# Machine-learning estimates for known or invented materials

Q: What does ML-DFT-r2SCAN give for Co7Ga15Al30Ti11Sc6 (I4mm)?
A: The plasma frequency ωp is 2.00 eV.

Q: What does ML-DFT-r2SCAN give for Ag3Sn2Ge2 (silver tin germanide) (C2/m)?
A: The formation energy per atom is 0.14 eV/atom.